Estimates from a network trained on simulations for known or invented materials (not simulated directly).

With ML-r2SCAN with HSE06 band edges, we obtain for InGaP2(001) covered by ScNi (remark: this method failed a lab check) a hole injection barrier of 1.20 eV.
With ML-r2SCAN with HSE06 band edges, we obtain for Ge(001) covered by MoPt2Si3 (remark: this method failed a lab check) a hole injection barrier of -0.01 eV.